* RhFeTeO6 (space group P42nm), temperature: 300: ML-DFT-r2SCAN direction-averaged phonon thermal conductivity of the isotopically pure crystal at 300 K from the Boltzmann transport equation with r2SCAN 27 W/(m·K)
* K4Sn2IBrCl10 (space group P-1), temperature: 300: ML-DFT-r2SCAN direction-averaged phonon thermal conductivity of the isotopically pure crystal at 300 K from the Boltzmann transport equation with r2SCAN 0.3 W/(m·K)